Estimates for ideal, clean interfaces

We ran ML-r2SCAN+rVV10 on a Hf3Ge2(110)/Nb3Al2C(110) junction and found that its W_sep is 4.47 J/m^2.